Machine-learning estimates, not calculations

alpha-Al2O3 (space group R-3c), Sn on Al's site next to Zr on Al's site | estimated HSE | binding energy of the complex (Fermi level in the middle of the gap, positive if bound) -0.39 eV
o-HfO2 (space group Pca21, no. 29), Ti_Hf-Cu_i complex | ML-predicted HSE | binding energy of the complex (neutral pair from neutral constituents, positive if bound) 2.2 eV
zincblende GaAs (space group F-43m, no. 216), Sr_Ga-Zn_Ga complex | estimated HSE | binding energy of the complex (neutral pair from neutral constituents, positive if bound) 0.44 eV
wurtzite GaN (space group P63mc, no. 186), Li_Ga-V_Ga complex | estimated HSE | binding energy of the complex ((Li_Ga-V_Ga)′ from Li_Ga′ + V_Ga×, positive if bound) 1.17 eV
monoclinic Ga2O3, F_O-Na_Ga complex | surrogate HSE | binding energy of the complex ((F_O-Na_Ga)× from F_O• + Na_Ga′, positive if bound) 1.31 eV